In0.5Ga0.5As0.9375Sb0.0625/In0.375Al0.625As on InP(001); ML-HSE06 + spin-orbit coupling (remark: this method failed a lab check); valence band offset ΔE_v (positive if lower in In0.375Al0.625As): 0.37 eV